This document contains no calculations or measurements, only machine-learned estimates of what each named method would give. Some random noise has been added.

ML-HSE06 predicts the binding energy (separated minus paired, all defects neutral) for the P_Ge substitutional defect directly beside interstitial Al in SiGe, ordered as zinc blende (the real alloy is random) to be 0.7 eV.
Estimated interface segregation energy for interstitial F at the junction of La3In and Si(001) (remark: an idealized interface) (ML-r2SCAN): -3.92 eV.
Estimated pair binding energy (neutral charge states, negative if unbound) for an interstitial Sc atom paired with an extra S atom between lattice sites at nearest-neighbour distance in 4H-SiC (ML-HSE06): 3.3 eV.
For the Cu_W substitutional defect with the V_W defect as its nearest neighbour in bulk 2H-WS2 (remark: all defects neutral), the binding energy at the ML-HSE06 level of theory is 0.3 eV.
